A fitted model's guesses for possibly hypothetical materials:

compound  functional  interface energy per unit area [J m⁻²]
IrSi on 6H-SiC(000-1)  ML-r²SCAN  1.60
Be5Au contact on c-BN(110)  ML-r²SCAN  2.53
Ti5Si3 contact on H-terminated diamond(110)  ML-r²SCAN  1.22
Pt2Sn3 contact on InAlAs2(001)  ML-r²SCAN  0.76
ScIr2 contact on AlAs(110)  ML-r²SCAN  0.47
NbB2 on AlN(10-10)  ML-r²SCAN  2.41
ErGa3 contact on ZnS(110)  ML-r²SCAN  -0.39
NiP3 on 4H-SiC(000-1)  ML-r²SCAN  1.53
Hf5Si3 on Si(110), with segregated Pt  ML-r²SCAN  0.33
ZrGa2 contact on AlAs(110)  ML-r²SCAN  0.94
ScNiSi on ZnSe(001)  ML-r²SCAN  -0.09
ErZn12 contact on CdS(0001)  ML-r²SCAN  -0.09
Nb3Au contact on c-BN(110)  ML-r²SCAN  3.47
ErGa2 contact on InAs(110)  ML-r²SCAN  0.21
TiTe contact on Ga2AsSb(001)  ML-r²SCAN  0.19
PdTe contact on Si(111), with interfacial Se  ML-r²SCAN  0.07
IrGe on β-Ga2O3(001)  ML-r²SCAN  1.48
YNi3 contact on GaN(0001)  ML-r²SCAN  0.97
NiAs contact on AlAs(110)  ML-r²SCAN  1.03
VP4 contact on Si(110), with interfacial Se  ML-r²SCAN  0.90
Sc3CoC4 contact on Ga2AsSb(001)  ML-r²SCAN  -0.12
ZrB12 contact on Ge(001)  ML-r²SCAN  1.51
ScSi on CdTe(110)  ML-r²SCAN  0.06
TiRu contact on InAlAs2(001)  ML-r²SCAN  1.03